Surrogate-model predictions for possibly hypothetical materials (not first-principles results):

With an ML model of a dielectric-dependent hybrid + SOC, we obtain for a BaTiO3/La0.5Bi0.5LuO3 heterostructure on LaScO3(001) (remark: this method failed a lab check) a barrier height for holes going from BaTiO3 to La0.5Bi0.5LuO3 of -0.8 eV.

Calculations on a β-AlGaO3/β-In0.5Ga1.5O3 heterostructure on β-Ga2O3(001) with an ML model of a dielectric-dependent hybrid + SOC (remark: this method failed a lab check) yield a barrier height for holes going from β-AlGaO3 to β-In0.5Ga1.5O3 of -0.2 eV.

Calculations on a PbZrO3/Ba0.5Pb0.5HfO3 heterostructure on Sr0.5Pb0.5Zr0.75Ge0.25O3(001) with an ML model of a dielectric-dependent hybrid + SOC (remark: this method failed a lab check) yield a barrier height for holes going from PbZrO3 to Ba0.5Pb0.5HfO3 of 0.4 eV.

With an ML model of a dielectric-dependent hybrid + SOC, we obtain for a β-Al1.25Ga0.75O3/β-Al0.5Ga1.5O3 heterostructure on β-In0.25Ga1.75O3(010) (remark: this method failed a lab check) a barrier height for holes going from β-Al1.25Ga0.75O3 to β-Al0.5Ga1.5O3 of -0.1 eV.

With an ML model of a dielectric-dependent hybrid + SOC, we obtain for a SrSnO3/NaSbO3 heterostructure on LaAl0.75Sc0.25O3(001) (remark: this method failed a lab check) a barrier height for holes going from SrSnO3 to NaSbO3 of 0.3 eV.

Calculations on PbTiO3/K0.5Ag0.5Ta0.75Sb0.25O3 on SrTiO3(001) with an ML model of a dielectric-dependent hybrid + SOC (remark: this method failed a lab check) yield a barrier height for holes going from PbTiO3 to K0.5Ag0.5Ta0.75Sb0.25O3 of 1.1 eV.

With an ML model of a dielectric-dependent hybrid + SOC, we obtain for a Ca0.5Pb0.5SnO3/PbTi0.5Ge0.5O3 heterostructure on SrTiO3(001) (remark: this method failed a lab check) a barrier height for holes going from Ca0.5Pb0.5SnO3 to PbTi0.5Ge0.5O3 of -0.2 eV.

With an ML model of a dielectric-dependent hybrid + SOC, we obtain for a β-Al0.25In0.5Ga1.25O3/β-Al0.75In0.5Ga0.75O3 heterostructure on β-Al0.5In0.5GaO3(010) (remark: this method failed a lab check) a barrier height for holes going from β-Al0.25In0.5Ga1.25O3 to β-Al0.75In0.5Ga0.75O3 of 0.1 eV.

With an ML model of a dielectric-dependent hybrid + SOC, we obtain for a β-Al1.5In0.25Ga0.25O3/β-AlIn0.25Ga0.75O3 heterostructure on β-Al0.75In0.5Ga0.75O3(−201) (remark: this method failed a lab check) a barrier height for holes going from β-Al1.5In0.25Ga0.25O3 to β-AlIn0.25Ga0.75O3 of -0.1 eV.

Calculations on a KTaO3/SrHf0.25Ti0.75O3 heterostructure on SrTiO3(001) with an ML model of a dielectric-dependent hybrid + SOC (remark: this method failed a lab check) yield a barrier height for holes going from KTaO3 to SrHf0.25Ti0.75O3 of -0.2 eV.

With an ML model of a dielectric-dependent hybrid + SOC, we obtain for KTa0.5Nb0.5O3/LaIn0.5Lu0.5O3 on La0.5Bi0.5ScO3(001) (remark: this method failed a lab check) a barrier height for holes going from KTa0.5Nb0.5O3 to LaIn0.5Lu0.5O3 of -0.2 eV.

Calculations on a Ba0.5Sr0.5Zr0.5Hf0.5O3/LaAl0.75Sc0.25O3 heterostructure on KNbO3(001) with an ML model of a dielectric-dependent hybrid + SOC (remark: this method failed a lab check) yield a barrier height for holes going from Ba0.5Sr0.5Zr0.5Hf0.5O3 to LaAl0.75Sc0.25O3 of -0.5 eV.

Calculations on β-AlIn0.25Ga0.75O3/β-Al1.5In0.25Ga0.25O3 on β-Al0.5Ga1.5O3(−201) with an ML model of a dielectric-dependent hybrid + SOC (remark: this method failed a lab check) yield a barrier height for holes going from β-AlIn0.25Ga0.75O3 to β-Al1.5In0.25Ga0.25O3 of 0.1 eV.

Calculations on BaTiO3/BiLuO3 on KNb0.5Sb0.5O3(001) with an ML model of a dielectric-dependent hybrid + SOC (remark: this method failed a lab check) yield a barrier height for holes going from BaTiO3 to BiLuO3 of -0.9 eV.

With an ML model of a dielectric-dependent hybrid + SOC, we obtain for a SrSnO3/Ba0.5Pb0.5SnO3 heterostructure on LaSc0.25In0.75O3(001) (remark: this method failed a lab check) a barrier height for holes going from SrSnO3 to Ba0.5Pb0.5SnO3 of -0.6 eV.

With an ML model of a dielectric-dependent hybrid + SOC, we obtain for a β-AlGaO3/β-Al1.5In0.25Ga0.25O3 heterostructure on β-Al0.5Ga1.5O3(001) (remark: this method failed a lab check) a barrier height for holes going from β-AlGaO3 to β-Al1.5In0.25Ga0.25O3 of 0.1 eV.